Estimates for ideal, clean interfaces

tetragonal SnO(001) with a D022 NbGa3(101) overlayer by surrogate r²SCAN+rVV10 (remark: this method failed a lab check: work of separation) => work of separation 0.97 J/m^2
orthorhombic AgCuS(010) with a cubic SrHg(100) overlayer by surrogate r²SCAN+rVV10 (remark: this method failed a lab check: work of separation) => work of separation 2.11 J/m^2
cubic CdTe(110) with a body-centered tetragonal In(001) overlayer by surrogate r²SCAN+rVV10 (remark: this method failed a lab check: work of separation) => work of separation 0.49 J/m^2
tetragonal Ti5Si4(100) with a tetragonal NbP(101) overlayer by surrogate r²SCAN+rVV10 => work of separation 3.91 J/m^2
rhombohedral Bi2GeTe4(0001) with a hexagonal Zr3Al3C5(0001) overlayer by surrogate r²SCAN+rVV10 (remark: this method failed a lab check: work of separation) => work of separation 1.33 J/m^2
CuPd(110) on Ta-ended TaN(0001) (tungsten carbide structure) by surrogate r²SCAN+rVV10 (remark: this method has passed no lab check, and failed one on pairs that react) => work of separation 5 J/m^2
orthorhombic PbZrO3(001) with a cubic CsPbBr3(100) overlayer by surrogate r²SCAN+rVV10 => work of separation 1.02 J/m^2
P63mc ZnO(10-10) on Pnma Mg2SiO4(100) by surrogate r²SCAN+rVV10 => work of separation 1.44 J/m^2